Neural-network predictions for possibly hypothetical materials (not calculations).

ML-r2SCAN with HSE06 band edges gives RuGa on AlN(10-10) (remark: this method failed a lab check) an n-type barrier height of 2.88 eV.
ML-r2SCAN with HSE06 band edges gives the c-BN(001)/MoNi3 interface (remark: this method failed a lab check) an n-type barrier height of 3.51 eV.